Estimated by a model fitted to DFT

α-V3S(110) on top of tetragonal Mo2B(101) was studied in surrogate r²SCAN+rVV10, where its ideal work of separation (W_sep) equals 4.47 J/m^2.
Within surrogate r²SCAN+rVV10, A15 Nb3Au(110) on top of cubic YSb(100) is found to have an ideal work of separation (W_sep) of 2.23 J/m^2.
hexagonal Co(0001) on top of rhombohedral BiI3(0001) was studied in surrogate r²SCAN+rVV10 (remark: this method failed a lab check: work of separation), where its ideal work of separation (W_sep) equals 0.86 J/m^2.
Within surrogate r²SCAN+rVV10, FeSi-type PdGa(100) on top of tetragonal MoO2(100) is found to have an ideal work of separation (W_sep) of 1.02 J/m^2.
Within surrogate r²SCAN+rVV10, tetragonal Mo2N(001) on top of orthorhombic SiSe2(010) (remark: this method failed a lab check: work of separation) is found to have an ideal work of separation (W_sep) of 1.78 J/m^2.
rutile-type IrO2(100) on top of hexagonal ZnO(0001)B was studied in surrogate r²SCAN+rVV10 (remark: this method failed a lab check: work of separation), where its ideal work of separation (W_sep) equals 2.43 J/m^2.
Within surrogate r²SCAN+rVV10, B2 YbIn(110) on top of cubic Ir(100) is found to have an ideal work of separation (W_sep) of 4.26 J/m^2.
CsCl-type YAg(110) on top of K2NiF4-type Ba2ZrS4(110) was studied in surrogate r²SCAN+rVV10 (remark: this method failed a lab check: work of separation), where its ideal work of separation (W_sep) equals 1.44 J/m^2.
Within surrogate r²SCAN+rVV10, B2 SmRh(111) on top of cubic SrZrO3(110) (remark: this method failed a lab check: work of separation) is found to have an ideal work of separation (W_sep) of 1.78 J/m^2.
tetragonal Sn(100) on top of monoclinic InTaO4(010) was studied in surrogate r²SCAN+rVV10 (remark: this method failed a lab check: work of separation), where its ideal work of separation (W_sep) equals 0.73 J/m^2.
Ti(0001) bonded to wurtzite-type AlN(11−20) was studied in surrogate r²SCAN+rVV10 (remark: this method failed its lab check), where its separation work equals 2.95 J/m^2.
tetragonal MoO2(100) on top of orthorhombic TlF(100) was studied in surrogate r²SCAN+rVV10 (remark: this method failed a lab check: work of separation), where its ideal work of separation (W_sep) equals 0.43 J/m^2.
Within surrogate r²SCAN+rVV10, P63/mmc V2GaC(0001) on P63/mmc Sr(10-11) is found to have an ideal work of separation (W_sep) of 2.03 J/m^2.
Within surrogate r²SCAN+rVV10, monoclinic ZrSe3(001) on top of t-ZrO2(100) is found to have an ideal work of separation (W_sep) of 0.62 J/m^2.
monoclinic Sr2Ru3O10(100) on top of face-centered cubic Pt(100) was studied in surrogate r²SCAN+rVV10, where its ideal work of separation (W_sep) equals 1.55 J/m^2.
Within surrogate r²SCAN+rVV10, Fm-3m KI(110) on P-4m2 AlInP2(100) [zincblende (110)] is found to have an ideal work of separation (W_sep) of 0.35 J/m^2.
Within surrogate r²SCAN+rVV10, P-3m1 TiSe2(0001) on C2/m TaSb2(10-1) is found to have an ideal work of separation (W_sep) of 0.37 J/m^2.
Within surrogate r²SCAN+rVV10, body-centered cubic Nb(111) on top of cubic MgAg(100) is found to have an ideal work of separation (W_sep) of 2.92 J/m^2.
cubic NbO(110) on top of cubic Mg3P2(110) was studied in surrogate r²SCAN+rVV10 (remark: this method failed a lab check: work of separation), where its ideal work of separation (W_sep) equals 1.87 J/m^2.
P4/mmm CoPt(100) on I-42d CuGaS2(110) was studied in surrogate r²SCAN+rVV10 (remark: this method failed a lab check: work of separation), where its ideal work of separation (W_sep) equals 2.32 J/m^2.
Within surrogate r²SCAN+rVV10, tetragonal Pd4Se(001) on top of tetragonal TiAl3(001) is found to have an ideal work of separation (W_sep) of 5 J/m^2.
Within surrogate r²SCAN+rVV10, cubic NiAl(111) on top of cubic InP(111)A (remark: this method failed a lab check: work of separation) is found to have an ideal work of separation (W_sep) of 2.51 J/m^2.
Within surrogate r²SCAN+rVV10, cubic Cs2PbCl6(110) on top of monoclinic Cu2GeS3(010) is found to have an ideal work of separation (W_sep) of 0.41 J/m^2.
Within surrogate r²SCAN+rVV10, F-43m InSb(111)A on P63/mmc BN(0001) is found to have an ideal work of separation (W_sep) of 0.32 J/m^2.
B32 LiGa(100) on top of rutile-type RuO2(110) was studied in surrogate r²SCAN+rVV10, where its ideal work of separation (W_sep) equals 2.77 J/m^2.
hexagonal Zr5Al3C(10-10) on top of hexagonal HfB2(0001) was studied in surrogate r²SCAN+rVV10, where its ideal work of separation (W_sep) equals 5.15 J/m^2.
Within surrogate r²SCAN+rVV10, hexagonal WC(10-10) on top of CrB-type NiB(111) is found to have an ideal work of separation (W_sep) of 3.42 J/m^2.
monoclinic Ir4Si5(001) on top of cubic ThN(100) was studied in surrogate r²SCAN+rVV10, where its ideal work of separation (W_sep) equals 2.67 J/m^2.
Within surrogate r²SCAN+rVV10, Al3Sc(111) bonded to tugarinovite-type MoO2(100) (remark: this method has passed no lab check, and failed one on pairs that react) is found to have a separation work of 2.12 J/m^2.
Within surrogate r²SCAN+rVV10, α-Ti3SiC2(10-12) on top of cubic antiperovskite Na3OCl(110) (remark: this method failed a lab check: work of separation) is found to have an ideal work of separation (W_sep) of 1.1 J/m^2.
Within surrogate r²SCAN+rVV10, cubic PrB6(111) on top of rhombohedral B6P(0001) (remark: this method failed a lab check: work of separation) is found to have an ideal work of separation (W_sep) of 3 J/m^2.
Within surrogate r²SCAN+rVV10, fcc Cu(100) on top of tetragonal Nd2O2Te(103) (remark: this method failed a lab check: work of separation) is found to have an ideal work of separation (W_sep) of 1.27 J/m^2.